Predictions of a model fitted to DFT for real and hypothetical materials:

Calculations on Rb2NaBP2 (C2/m) with ML-r2SCAN+rVV10 yield a hole eff. mass of 2.05 m_e. Calculations on C4H14Cl4Sb2Pd (P21/c) with ML-r2SCAN+rVV10 yield a hole eff. mass of 3.5 m_e. Calculations on K6TlAg3P18 (Cmcm) with ML-r2SCAN+rVV10 yield a hole eff. mass of 1.23 m_e. Calculations on CaZrSnPbO6 (R3) with ML-r²SCAN yield a hole eff. mass of 2.15 m_e. Calculations on B2TaSbO8 (Imm2) with ML-r2SCAN+rVV10, averaged at 300 K yield a mean hole effective mass mh* of 2.03 m_e. With ML-r2SCAN+U, we obtain for Cs14Mn9Ni3O20 (P1) a hole eff. mass of 24.6 m_e. Calculations on Mg3Zn12CdTe2S19 (I-43m) with ML-HSE06 with spin-orbit coupling where it matters, averaged at 300 K, over all directions yield a ⟨mh*⟩ (HSE06) of 1.77 m_e. With ML-r2SCAN+rVV10, we obtain for Ca3SrPtBi2 (Immm) a hole eff. mass of 0.43 m_e. Calculations on InGa3Cu2S7 (I-4) with ML-r²SCAN yield a hole eff. mass of 1.67 m_e. With ML-r²SCAN, we obtain for Ca2MgF6 (P42/mnm) a hole eff. mass of 5.3 m_e. With ML-r²SCAN, we obtain for HfSnO4 (P3121) a hole eff. mass of 7.6 m_e. With ML-r2SCAN+rVV10, we obtain for KPH (P1) a hole eff. mass of 2.89 m_e.